Surrogate-model predictions

{"formula": "4H-SiC", "sg": "P63mc", "case": "B on Si's site next to interstitial Li", "xc": "ML-estimated HSE06", "energy released by the reaction B_Si(-1) + Li_i(+1) → B_Si–Li_i(0) [eV]": 1.28}
{"formula": "monoclinic HfO2", "case": "Ta_Hf-Ni_i complex", "xc": "ML-predicted HSE06", "energy released by the reaction Ta_Hf(0) + Ni_i(0) → Ta_Hf–Ni_i(0) [eV]": 0.41}
{"formula": "wurtzite GaN", "case": "Ge on Ga's site next to interstitial Be", "xc": "surrogate HSE06", "stabilization energy of the pair in Ge_Ga(+1) + Be_i(+2) → Ge_Ga–Be_i(+3) [eV]": -1.04}
{"formula": "hexagonal La2O3", "case": "Co atom at an interstitial site paired with a Cr interstitial", "xc": "ML-estimated HSE06", "binding energy at E_F = the conduction band's bottom [eV]": 0.39}
{"formula": "sapphire (Al2O3)", "case": "single Hf atom replacing Al adjacent to In occupying one Al site", "xc": "ML-HSE06", "binding energy for Hf_Al(-1) + In_Al(0) → Hf_Al–In_Al(-1) [eV]": 1.48}
{"formula": "InGaZnO4", "sg": "P2/m", "case": "La_Ga-Si_Zn pair, an ordered alloy", "xc": "estimated HSE06", "binding energy (positive if they attract) (La_Ga(0) + Si_Zn(+2) → La_Ga–Si_Zn(+2)) [eV]": 0.21}
{"formula": "β-Ga2O3", "case": "single K interstitial with the Sn-on-Ga substitution as its nearest neighbour", "xc": "ML-predicted HSE06", "binding energy when E_F lies at the conduction band's bottom [eV]": -0.38}
{"formula": "monoclinic ZrO2", "sg": "P21/c", "case": "Li_Zr-Re_Zr complex", "xc": "surrogate HSE06", "fixed-charge binding energy for Li_Zr(-3) + Re_Zr(+1) → Li_Zr–Re_Zr(-2) [eV]": 0.85}